* Au2RhBa (Fm-3m), (110) surface: ML-RPBE DFT-RPBE adsorption energy E_ads of H -0.43 eV
* CdS0.375Se0.5625Te0.0625/AlAs heterojunction (substrate: Zn0.125Cd0.875Se(001)): ML-HSE06 + SOC (remark: this method failed a lab check) conduction band step from the first layer to the second layer 0.70 eV
* Hf2Sn2MoO9 (P-1): ML-r2SCAN and r2SCAN+rVV10 static relative permittivity 29.1
* melt-quenched amorphous Si0.6B0.4O1.42N0.25: ML-DFT-r2SCAN (remark: a learned potential made the glass) DC dielectric constant 4.05
* Zr3Zn2(010) surface (Cmmm): ML-DFT-r2SCAN vacuum work function 4.04 eV
* Be5O5H (Cm), O vacancy (V_O) diffusion, ion charge: -2, path: the easiest: ML-HSE06 on a learned potential's paths diffusion barrier 2.05 eV
* Er5Si3 on β-Ga2O3(100): ML-r2SCAN with HSE06 band edges (remark: this method failed a lab check; 4f levels left out) barrier height ΦBn 0.02 eV
* crystalline Pd3Hf deposited on Al2O3: ML-DFT-r2SCAN (remark: a learned potential made the glass) rigid work of separation 2.44 J/m^2
* melt-quenched amorphous GeO2-SiO2 (49 mol% SiO2, balance GeO2): ML-r2SCAN+rVV10 (remark: a learned potential made the glass) elastic modulus 55 GPa
* CdAl3Sb3Te (Pmm2), Sb vacancy: ML-r2SCAN with HSE06 band edges (remark: further charges may be stable) transition level ε(-1/0) measured from the VBM 0.64 eV
* melt-quenched amorphous Si76Sb15Ga9: an ML model of a learned potential mass per unit volume 4.17 g/cm3
* RaLa3Fe2BiS10 (R-3m): ML-DFT-HSE06 high-frequency dielectric constant ε∞ 7.18
* LiNiVO4 (Imma): ML-r2SCAN+U electron band mass 3.9 m_e
* YNiGa3 (C2): ML-DFT-r2SCAN bulk elastic modulus 100 GPa
* GaAs/In0.3125Al0.6875As0.5Sb0.5 heterojunction (substrate: AlSb(001)): ML-HSE06 + SOC (remark: this method failed a lab check) conduction band step from the first layer to the second layer 0.97 eV
* NiMn(BO3)2(01-12) surface (R-3): ML-r2SCAN+U valence band maximum below the vacuum level 7.90 eV
* Cu2CdSnTe4(101)/zinc-blende InN(100), lattice match 2: ML-r2SCAN+rVV10 with HSE06 band edges valence band step from the substrate to the film 1.08 eV
* β-Al0.5In0.25Ga1.25O3/β-Al1.25In0.5Ga0.25O3 on β-Al0.75Ga1.25O3(010): an ML model of a dielectric-dependent hybrid + SOC (remark: this method failed a lab check) valence band step from the second layer to the first layer 0.24 eV
* PrFe4Co8 (I4/mmm): ML-DFT-r2SCAN formation energy per atom -0.02 eV atom⁻¹
* melt-quenched amorphous B2O3-SiO2-K2O (34.7 mol% SiO2 and 13.2 mol% K2O, balance B2O3): ML-r2SCAN with HSE06's shift (remark: a learned potential made the glass; this method failed a lab check) predicted Tauc gap 7.25 eV
* AgGaS2(101)/rhombohedral InSe(0001): ML-r2SCAN+rVV10 with HSE06 band edges valence band step from the substrate to the film -0.18 eV
* In0.125Ga0.875As0.25Sb0.75/In0.8125Al0.1875As on AlSb(001): ML-HSE06 + SOC (remark: this method failed a lab check) conduction band step from the first layer to the second layer -0.27 eV
* Mg (I4/mmm), Y at infinite dilution: ML-DFT-r2SCAN solution enthalpy referenced to the pure solute element 0.03 eV
* CsNb2O5F (P41212): ML-DFT-r2SCAN shear elastic modulus 56 GPa
* RuAl(111)/MgB9N(10-11) stack: ML-r2SCAN+rVV10 (remark: this method failed a lab check) separation work 4.30 J/m^2
* Cd8CuNi7Sb8 (P4/mmm): ML-PBEsol + SOC resistivity ρ at 300 K 17.4 micro-ohm cm
* ZnTe/In0.5625Ga0.4375As heterojunction (substrate: GaSb(001)): ML-HSE06 + SOC (remark: this method failed a lab check) valence band step from the second layer to the first layer -0.23 eV
* monolayer Bi2Se3 on Os(10-10): ML-r2SCAN+rVV10 with HSE06 band edges (remark: this method failed a lab check) barrier height ΦBn -0.41 eV
* Ca3IrO5 (C2/m): ML-r2SCAN+rVV10 bulk elastic modulus 130 GPa
* Mo3Ga(110) contact on CaBr2(010): ML-r2SCAN+rVV10 with HSE06 band edges (remark: this method failed a lab check) barrier height ΦBn 2.19 eV
* Ba3SrZn4Si8 (Pca2_1): ML-DFT-PBEsol resistivity ρ at 300 K 53 micro-ohm cm
* Al0.125Ga0.875As/GaAs heterojunction (substrate: GaSb(110)): ML-HSE06 + SOC (remark: this method failed a lab check) valence band step from the second layer to the first layer -0.07 eV